A fitted model's guesses for possibly hypothetical materials

With ML-r²SCAN, we obtain for monoclinic Ir6Ni6AlMgLa4 [No. 10] a bulk modulus B0 of 152 GPa.